# A fitted model's guesses for real and hypothetical materials (not calculations)

| crystal | space group | functional | result |
|---|---|---|---|
| Ba<sub>2</sub>In<sub>2</sub>Te<sub>3</sub>N<sub>4</sub>O<sub>4</sub> | P-1 | ML-r2SCAN and r2SCAN+rVV10 | electronic dielectric constant 5.14 |
| Ca2InAl2Si3O12F | P21/m | ML-HSE06 | electronic dielectric constant 2.73 |
| BaMg<sub>2</sub>Ga<sub>2</sub>N<sub>4</sub> | Cm | ML-r2SCAN | r2SCAN electronic dielectric constant 5.70 |
| AlHTe | P21 | ML-r2SCAN | r2SCAN electronic dielectric constant 5.94 |
| GaTe | I-4m2 | ML-r2SCAN and r2SCAN+rVV10 | electronic dielectric constant 8.9 |
| Tl2Ni3PtS6 | P-3m1 | ML-HSE06 | electronic dielectric constant 10.6 |
| Rb<sub>2</sub>Sb<sub>4</sub>O<sub>11</sub> | C2/m | ML-HSE06 | electronic dielectric constant 3.09 |
| CaLaI5 | I-42d | ML-HSE06 | electronic dielectric constant 4.68 |
| SrLu<sub>2</sub>O<sub>4</sub> | Cmcm | ML-PBE0 | electronic dielectric constant 3.69 |
| K<sub>2</sub>CrSbSe<sub>2</sub>S<sub>2</sub> | C2/c | ML-r2SCAN | r2SCAN electronic dielectric constant 6.81 |
| Sr5CrS6 | C2/m | ML-HSE06 | electronic dielectric constant 4.62 |
| LiAc<sub>3</sub>Ti<sub>2</sub>O<sub>9</sub> | P-3m1 | ML-HSE06 | electronic dielectric constant 4.72 |
| BiAsO<sub>4</sub> | P-1 | ML-HSE06 | electronic dielectric constant 4.23 |
| Bi<sub>16</sub>Se<sub>25</sub> | I-42m | ML-HSE06 | electronic dielectric constant 14.7 |
| BeGa2SnN4 | Pmn21 | ML-r2SCAN | electronic dielectric constant 5.75 |
| LiCdCl<sub>3</sub> | P2<sub>1</sub>/m | ML-r2SCAN | r2SCAN electronic dielectric constant 2.97 |